According to ML-r2SCAN, Sr8Al6In3FePd [P63mc] has a DOS(E_F) of 0.455 per eV per atom. At the ML-r2SCAN level, K5Au10Cd2 [R-3m, #166] shows a DOS(E_F) of 0.238 per eV per atom. At the ML-r2SCAN level, HfNb3Rh2 [P4/mmm, #123] shows a DOS(E_F) of 0.87 per eV per atom. At the ML-r2SCAN+rVV10 level, AgIn2Te3 [Imm2, #44] shows a DOS(E_F) of 0.260 per eV per atom.